Machine-learning estimates, not calculations

A nearest-neighbor pair of substitutional Ga on the In sublattice and Ba replacing an In atom in bixbyite In2O3 was studied in estimated HSE06, where its binding energy of the complex formed via Ba_In(-1) + Ga_In(0) → Ba_In–Ga_In(-1) equals 0.31 eV.